Neither calculated nor measured, every value below is a machine-learned model's estimate of what the named method would find. Some random noise has been added.

The entry for Sb on the N sublattice in the first coordination shell of Al occupying one B site in BN (F-43m) records the surrogate HSE06 complex binding energy (sum of the two neutral formation energies minus that of the neutral pair) as -0.61 eV.
Property: relaxed work of adhesion; system: a film of Au(001) on CuAl2-type Ni2B(112) with 2.4 Mg atoms per square nanometre at the interface (remark: not checked against measurements); surrogate r2SCAN value: 2.2 J/m².
The surrogate HSE06 data give the binding energy (neutral pair relative to its separate neutral parts, positive if bound) for monolayer MoS2 with an adsorbed Pt atom sitting right next to La on the Mo sublattice as 2.4 eV.
The surrogate HSE06 number for the neutral complex binding energy of the B-on-Si substitution directly beside a single Na atom replacing Si in SiGe, ordered as zinc blende (the real alloy is random) is 0.6 eV.
For the binding energy (separated minus paired, all defects neutral) for a single Zn interstitial as a nearest neighbour of C at a site normally held by O in Si2N2O (Cmc21), the surrogate HSE06 value is about 5.5 eV.
In this work, the pair binding energy for a single Si atom replacing O and Sb at a site normally held by O side by side in bixbyite In2O3 (remark: all defects neutral) at the surrogate HSE06 level is about 0.1 eV.
For a pair of adjacent defects in SiGe, ordered as zinc blende (the real alloy is random) comprising the Pt_Ge substitutional defect and Sn on the Si sublattice, the surrogate HSE06 pairing energy (isolated neutral defects minus neutral pair, positive if bound) is about 0.4 eV.
Note on SiGe (F-43m) containing Sc substituting for Si and the Zr interstitial as nearest neighbours: pairing energy (isolated neutral defects minus neutral pair, positive if bound) with surrogate HSE06 is about 2.14 eV.
The surrogate HSE06 functional places the binding energy (neutral pair relative to its separate neutral parts, positive if bound) for the Sn-on-Si substitution and a single Ga atom replacing Si in adjacent positions in the silicon lattice at 0.5 eV.
Surrogate r2SCAN+rVV10 puts the relaxed work of separation (cost per unit area of detaching the film, with the impurity on the more favourable face) for the Au(001)-on-W2C(101) (ζ-Fe2N structure) interface carrying C at an areal density of 7.1 nm^-2 (remark: this method has passed no lab check, and failed one on pairs that react) at 1.3 J/m2.
Here the interface segregation energy for interstitial Pt at the interface that SiGe(110) forms with Er2Pt (relaxed from COD 1524412) (remark: an idealized interface) is given by surrogate r2SCAN as -2.1 eV.
The surrogate HSE06 prediction for the pair dissociation energy (energy needed to split the neutral pair into isolated neutral defects) of the nearest-neighbour pair of one Zr atom in an interstitial position and substitutional Hf on the In site in zinc-blende InP is about 0.45 eV.
The value we adopt for the surrogate r2SCAN best-site segregation energy (interface minus semiconductor interior) of the CaAl2/Si(111) heterointerface hosting an extra Sc atom between lattice sites (remark: an idealized interface) is -0.3 eV.
Note that the surrogate r2SCAN separation energy per unit area (after relaxation, impurity kept on the side that minimizes the energy) for a film of CuAu(101) on TaN(110) (rock salt structure) with 6.1 atoms of H per square nanometre at the interface (remark: not checked against measurements) is about 1.0 J/m².
For a system consisting of a single W atom replacing Si with interstitial Ti as its nearest neighbour in SiC (P63mc) (remark: all defects neutral), the surrogate HSE06 defect-defect binding energy is 3.01 eV.
Turning to Mn at an interstitial site at the LaSn3/Si(110) interface (remark: an idealized interface), the surrogate r2SCAN segregation energy (final minus initial energy as the dopant leaves the semiconductor interior for the best interface site) amounts to -1.9 eV.
